Estimates for ideal, clean interfaces

crystal	functional	remark	work of separation [J/m^2]
WB(112)/LaP(100) stack	ML-estimated r²SCAN+rVV10	this method failed a lab check: work of separation	2.14